Surrogate-model predictions

Q: What does ML-estimated r²SCAN+rVV10 give for cubic C (111) with a TaGe2 (0001) overlayer (remark: this method failed a lab check: work of separation)?
A: The work of separation is 5.02 J/m².

Task: estimate the ML-estimated r²SCAN+rVV10 result for LaZn (110) with a TaN (10-10) (P-62m) overlayer.
Answer: work of separation 3.85 J/m²

Q: What does ML-estimated r²SCAN+rVV10 give for SrCuAs (0001) with an YNi2 (111) overlayer (remark: this method failed a lab check: work of separation)?
A: The work of separation is 1.8 J/m².

Q: What does ML-estimated r²SCAN+rVV10 give for CoF2 (100) with a SrTiO3 (110) overlayer?
A: The work of separation is 1.86 J/m².